Mo2Ce4C3S3 (C2/c)
functional: ML-r²SCAN
cohesive energy: 6.14 eV/atom

In2ZnMg9 (R3m)
functional: ML-r²SCAN
−ε_1/ε_2 at 633 nm: 1.77